Task: estimate the ML-DFT-r2SCAN result for Bi4PdSb3 [Pmm2].
Answer: energy width ΔE of the hyperbolic window 0.00 eV

Task: estimate the ML-DFT-r2SCAN result for Ti₂NbH₇ [P3̄m1, no. 164].
Answer: energy width ΔE of the hyperbolic window 0.00 eV